Neural-network predictions for known or invented materials

La5RuRe4 in #123
functional: ML-DFT-r2SCAN
ρ_0λ along the best axis: 12.6 ×10⁻¹⁶ Ω m²

MgCdZn2S4 in I-42m
functional: ML-DFT-r2SCAN
total integrated IR intensity: 2438 km/mol

Ba2Pd7Ga12 in P-6
functional: ML-DFT-r2SCAN
single-crystal elastic constant C11: 137 GPa

ordered Ba0.5Ca0.5Te in #71
functional: ML-r2SCAN+rVV10
phonon free energy F_ph(100 K): 9.7 meV atom⁻¹

C4H10AuO2PSe2 in #45
functional: ML-r2SCAN+rVV10
single-crystal elastic constant C66: 6.8 GPa

Ag2CaGeO4 in Pmma
functional: ML-GW (G0W0@r2SCAN)
predicted band gap in the presence of spin-orbit coupling: 2.39 eV

Cu3Ga2(AsO4)4 in #14
functional: ML-DFT-r2SCAN
phonon cutoff frequency: 948 cm-1

Pt2Zr in P2/m
functional: ML-DFT-r2SCAN
v_m: 2.19 km/s

ScZr3Pt2 in #99
functional: ML-DFT-r2SCAN
SOC-corrected cohesive energy: 6.02 eV per atom

MgCuGeCO6 in C2/m
functional: ML-r2SCAN+U and HSE06
electronic polarizability: 10.4 Å³ per formula unit

Th2Sc4Cu3Si4Ir in #14
functional: ML-DFT-r2SCAN
unscreened Drude ħω_p: 1.98 eV

La3Co3SbAs4Os in Cm
functional: ML-r2SCAN+rVV10
DOS(E_F) (with SOC): 0.510 per eV per atom

KF·2H2O in Pmc21
functional: ML-r2SCAN+rVV10 shifted to the HSE06 gap
long-wavelength index of refraction: 1.406

Au3SiP7 in #11
functional: ML-DFT-r2SCAN
transverse sound velocity: 2.80 km/s

La11Zn4Rh9 in #65
functional: ML-DFT-r2SCAN
total DOS at the Fermi energy: 0.492 per eV per atom

Ba2NiGe3 in P-62m
functional: ML-DFT-r2SCAN
Young's modulus E: 69 GPa

BaZnY4Cu2O10 in #26
functional: ML-r2SCAN shifted to the HSE06 gap
birefringence value (Δn) at λ = 589 nm: 0.082

monoclinic magnesium tungstate (010) on a face-centered cubic gold(111) substrate, fit 4
functional: ML-r2SCAN+rVV10
minimum atom–atom distance between film and substrate: 2.68 Å

aluminum arsenide/In0.5Al0.0625Ga0.4375P heterojunction, coherently strained to (001)-oriented GaAs
functional: ML-HSE06 + SOC
predicted band gap of the first layer: 1.97 eV

Ra2TbNbO6 in #4
functional: ML-DFT-r2SCAN
sub-bandgap reflectance: 0.129

PtW2Si in #129
functional: ML-DFT-r2SCAN
Young's modulus E: 321 GPa

Zr7N10 in #12
functional: ML-DFT-r2SCAN
single-crystal elastic constant C44: 101.9 GPa

Nb4AlC3 in P63/mmc
functional: ML-DFT-r2SCAN
absorptive part of the interband relative permittivity at 3 eV: 18.8

CrCo2GaRu in P4/mmm
functional: ML-DFT-r2SCAN
RMS Fermi velocity: 3.01 ×10⁵ m/s